Ta12MnNb10Mo3Pt in Cmcm / ML-r²SCAN / perceptual lightness L*: 80
Sc2MoO6 in P42/mnm / ML-r²SCAN / hole effective mass in the ab plane: 1.9 m_0